Task: estimate the ML-r2SCAN meta-GGA result for Al₃VAg₄F₁₈ (C2/c).
Answer: cohesive energy of the solid 4.40 eV/atom

Task: estimate the ML-r2SCAN meta-GGA result for LaFeCdP₂ (I4̄m2).
Answer: cohesive energy of the solid 4.07 eV/atom

Task: estimate the ML-r2SCAN meta-GGA result for ReSbO₆ (P4/mmm).
Answer: cohesive energy of the solid 4.83 eV/atom

Q: What does ML-r2SCAN+rVV10 give for BaSn4Bi2 (P63/mcm)?
A: The cohesive energy of the solid is 3.27 eV/atom.